Machine-learning estimates for materials that may not exist.

With ML-DFT-r2SCAN, we obtain for CsGaH3 [P-3m1] a mean electron mass of 0.50 m_e. With ML-DFT-r2SCAN, we obtain for BaInI<sub>3</sub> (barium indium iodide) [P6<sub>3</sub>/m] a mean electron mass of 0.66 m_e. Calculations on C<sub>6</sub>CrCs<sub>2</sub>N<sub>6</sub>Rb [P2<sub>1</sub>/c] with ML-DFT-r2SCAN yield a mean electron mass of 9.7 m_e. Calculations on NaKRuO<sub>4</sub> (sodium potassium ruthenium oxide) [P2<sub>1</sub>/m] with ML-DFT-r2SCAN yield a mean electron mass of 20.5 m_e. Calculations on KNa<sub>2</sub>CoO<sub>2</sub> (potassium sodium cobalt oxide) [I4mm] with ML-DFT-r2SCAN yield a mean electron mass of 1.37 m_e. With ML-DFT-r2SCAN, we obtain for K2Nb3VO11 [P1] a mean electron mass of 2.20 m_e. With ML-HSE06 with spin-orbit coupling where it matters, over all directions, we obtain for H<sub>26</sub>C<sub>21</sub>Se<sub>3</sub>I<sub>3</sub>N<sub>7</sub> [P2<sub>1</sub>] a mean electron mass of 5.3 m_e. Calculations on NiYO<sub>3</sub> (nickel yttrium oxide) [P-1] with ML-r2SCAN+U yield a mean electron mass of 2.35 m_e. Calculations on Y<sub>3</sub>ZnGaTe<sub>7</sub> (yttrium zinc gallium telluride) [P6<sub>3</sub>] with ML-r2SCAN+rVV10 yield a mean electron mass of 0.54 m_e. Calculations on H<sub>10</sub>Li<sub>11</sub>N<sub>2</sub> [P-1] with ML-r2SCAN+rVV10 yield a mean electron mass of 1.30 m_e. Calculations on S<sub>2</sub>SnTeTl<sub>2</sub> [P-1] with ML-r2SCAN+rVV10 yield a mean electron mass of 0.50 m_e. With ML-r2SCAN+rVV10, we obtain for C20H13BrO2S [C2/m] a mean electron mass of 5.7 m_e. With ML-r2SCAN+rVV10, we obtain for C<sub>13</sub>H<sub>10</sub>Br<sub>2</sub>O<sub>3</sub>As [P-1] a mean electron mass of 5.5 m_e. Calculations on Ge<sub>2</sub>PtSe<sub>2</sub>Te<sub>2</sub> [C2/m] with ML-r2SCAN+rVV10 yield a mean electron mass of 0.256 m_e. Calculations on C<sub>2</sub>H<sub>4</sub>Se<sub>8</sub>O<sub>2</sub>Cs<sub>2</sub> [P2<sub>1</sub>/c] with ML-r2SCAN+rVV10 yield a mean electron mass of 1.27 m_e. With ML-r2SCAN+U, we obtain for Ba2SrFe2TiO8 [P4/mmm] a mean electron mass of 1.30 m_e.